crystal; space group; functional; result
Al2Sr4BaO8; P-3m1; ML-HSE06 hybrid DFT; reflectance below the gap 0.080
Bi3Mg3Ac; R-3; ML-r²SCAN+rVV10 shifted to the HSE06 gap; refractive index at 589 nm (across c) 4.62
NaK2Cs9F12; R-3c; ML-r²SCAN+rVV10; magnetic moment 0.000 μB per atom
BaNAgP; P4/nmm; ML-r2SCAN meta-GGA; colour CIELAB (L*) 54.8
Pt2IrMg3Y3; P-62m; ML-r2SCAN meta-GGA; permittivity at 633 nm (ε1) -6.2
Ag3(VO4)2; P1; ML-r²SCAN shifted to the HSE06 gap; birefringence at 589 nm 1.26
RuTh2Si3; Imm2; ML-r2SCAN meta-GGA; interband ε2 (5 eV) 10.6
PbNiTl8U6O24; P-1; ML-r2SCAN meta-GGA; ionic permittivity 27.4